A fitted model's guesses for possibly hypothetical materials (not first-principles results).

MoY/a-Al₂O₃ interface, interfacial oxygen 4.5 nm⁻²; ML-r2SCAN (remark: a learned potential made the glass; this method failed a lab check); Φm,eff 3.3 eV
Os3Sc on amorphous HfO2 with 2 O/nm² between them; ML-r2SCAN (remark: a learned potential made the glass; this method failed a lab check); Φm,eff 4.1 eV
PtRe/a-ZrO₂ interface; ML-r2SCAN (remark: a learned potential made the glass; this method failed a lab check); Φm,eff 4.6 eV
Al3Mo on amorphous SiO2; ML-r2SCAN (remark: a learned potential made the glass; this method failed a lab check); Φm,eff 4.0 eV
Co3Ag on amorphous HfO2 with 2 O/nm² between them; ML-r2SCAN (remark: a learned potential made the glass; this method failed a lab check); Φm,eff 4.5 eV
Ag₃W/a-SiO₂ interface; ML-r2SCAN (remark: a learned potential made the glass; this method failed a lab check); Φm,eff 4.0 eV
crystalline TaWN2 on amorphous ZrO2; ML-r2SCAN (remark: a learned potential made the glass; this method failed a lab check); Φm,eff 4.4 eV
Lu₃Fe/a-HfO₂ interface, interfacial oxygen 2 nm⁻²; ML-r2SCAN (remark: a learned potential made the glass; this method failed a lab check); Φm,eff 3.3 eV
OsNb/a-ZrO₂ interface; ML-r2SCAN (remark: a learned potential made the glass; this method failed a lab check); Φm,eff 4.0 eV
crystalline Mg3ScN4 on amorphous HfO2 with 2 O/nm² between them; ML-r2SCAN (remark: a learned potential made the glass; this method failed a lab check); Φm,eff 3.7 eV
Al₃Ti/a-HfSiO₄ interface; ML-r2SCAN (remark: a learned potential made the glass; this method failed a lab check); Φm,eff 3.9 eV
Sb3Pb on amorphous Al2O3; ML-r2SCAN (remark: a learned potential made the glass; this method failed a lab check); Φm,eff 4.3 eV